Estimates from a network trained on simulations for real and hypothetical materials (not first-principles results).

Co3Cu3Ag2Hg2F30 [#2]; ML-r²SCAN+U+rVV10; predicted dE_g^dir/d ln V: 0.23 eV
Sr2Cu2Cd2S5 [#12], calculated at 300 K; ML-r²SCAN; phonon frequency below which 50% of the heat is carried: 39.6 1/cm
Rh6PtAu5 [Cmmm]; ML-r²SCAN; Q_LSP (−ε′/ε″) at 633 nm: 0.84
Cu3AuS2 [#166]; ML-r²SCAN+rVV10; energy separation between the two lowest conduction bands: 0.35 eV
Ga4WIn3 [#123]; ML-r²SCAN; figure of merit ρ0λ: 13.7 ×10⁻¹⁶ Ω m²
BaRh2Si9(11-1) surface [#15], from the bulk band edges; ML-HSE06; E_vac − E_CBM: 3.94 eV
H0.75C0.19Al0.03O0.03 glass (ρ = 1.895 g/cm³); ML-r²SCAN with HSE06's shift (remark: a learned potential made the glass; this method failed a lab check); optical constant n at 633 nm: 1.811
Sr2Y2Bi2P [#139]; ML-r²SCAN+rVV10; single-crystal elastic constant C13: 15 GPa
GeW2O6 [#160], calculated at 300 K; ML-r²SCAN; median relaxation time of heat-carrying phonons: 27.1 ps
SmAl8Co4B3O24 [#8]; ML-r²SCAN; maximum energy harvesting figure of merit: 7.22 GPa
CaTlCrCo2Au3 [#65]; ML-r²SCAN; figure of merit ρ0λ: 23.4 ×10⁻¹⁶ Ω m²
Ag6SnBr8 [#225]; ML-r²SCAN with spin–orbit coupling; bandgap (r2SCAN, SOC included): 1.33 eV
CrO3 [P63]; ML-r²SCAN; sub-gap reflectivity R: 0.119
KPdHI6 [#1]; ML-r²SCAN+rVV10; net spin moment: 0.000 μB per atom
Bi2MnCoO6 [#1]; ML-r²SCAN+U; single-crystal elastic constant C13: 64 GPa
HgZn2Be2Te5 [#119]; ML-HSE06; predicted smallest valence-to-conduction band separation at the same k-point: 2.05 eV
Mo2Mn3As3 [I4/mmm]; ML-r²SCAN; E: 121 GPa
Ca6La4In5Pd8 [#127]; ML-r²SCAN; intensity reflection coefficient at 650 nm: 56.3 %
TmOsGa3 [#221]; ML-r²SCAN; Im ε_inter at ħω = 0.5 eV: 35.2
MgSiS3 [P21/m]; ML-r²SCAN+rVV10; predicted smallest valence-to-conduction band separation at the same k-point: 2.35 eV
BaTiTeO6 [P312], at 300 K; ML-r²SCAN+U; phonon frequency below which 50% of the heat is carried: 60.1 1/cm
AgEu(CO3)2 [#26]; ML-r²SCAN; energy distance to the next-lowest conduction band with the same spin orientation: 0.01 eV
Nd3Y2In5Cu6Sn4 [#51]; ML-r²SCAN (remark: 4f moments left out); maximum on-site magnetic moment: 0.125 Bohr magnetons
amorphous La77Ba12Si11 oxynitride with 50% N; ML-r²SCAN+rVV10 (remark: a learned potential made the glass); mean number of nearest neighbours around a cation: 5.48
FrNaZnS2 [#13]; ML-r²SCAN shifted to the HSE06 gap; α at 589 nm (direct transitions only): 0.0 per μm
Hf6Sc4In3Ge2N5 [Pmm2]; ML-r²SCAN; volume: 16.5 Å³ per atom
Y2MgAg2 [#127]; ML-r²SCAN; single-crystal elastic constant C33: 76 GPa
Sr3Ga2O8 [#12]; ML-r²SCAN+U; mass density: 4.61 g/cc
Ni3Sn4 (100) (C2/m) on a Si (100) (Fd-3m) substrate; ML-r²SCAN+rVV10; shortest interfacial contact distance: 2.21 Å
C12H18ZnN10O10P2 [#2]; ML-r²SCAN+rVV10; electron effective mass mn* (density of states): 8.4 m₀
Si22H14Sb4O4 [P-1]; ML-r²SCAN with spin–orbit coupling; conduction-band spin splitting Δc: 0.0 meV
La4Pd2N [#12]; ML-r²SCAN; D(EF): 0.74 per eV per atom